amorphous As0.08Sb0.09S0.83 was studied in ML-hybrid DFT (HSE06) (remark: a learned potential made the glass), where its predicted gap without tail states equals 2.55 eV.

Within ML-DFT (r2SCAN), the (001) surface of ZnBeWMoN4 (space group Pm) is found to have an ionization potential of 3.87 eV.

Substitutional zinc on the gallium site in LaAgGaTaO6 (space group P21, #4) was studied in an ML model of the study of a defect (r2SCAN, against HSE06's band edges, with one trapped carrier's self-interaction removed) (remark: further charges may be stable), where its defect's formation energy in mid-gap, under the growth that favours it equals -0.13 eV.

Ca4CuAg3 (space group Amm2, #38) was studied in ML-DFT (r2SCAN), where its shear modulus equals 16.9 GPa.

Zn2AsN3 (10-1) (space group C2/m, #12) was studied in ML-DFT (r2SCAN), where its surface energy equals 0.93 J/m².

Within ML-DFT (r2SCAN), ZrV2Au2O4 (space group Pmm2) is found to have a bulk modulus of 157 GPa.

amorphous Ge0.11Te0.77Se0.12 was studied in ML-r2SCAN+rVV10 (remark: a learned potential made the glass), where its Young's modulus equals 18.4 GPa.

KNa2CuO2 (space group I4mm, #107) was studied in ML-DFT (r2SCAN), where its static dielectric constant equals 8.1.